Estimated by a model fitted to DFT

{"compound": "tetragonal SrTiO3", "system": "Ga_Sr-Ta_Ti complex", "method": "ML-predicted HSE06", "remark": "shallow levels aren't counted", "transition level above valence band (+2/0) [eV]": 3.15}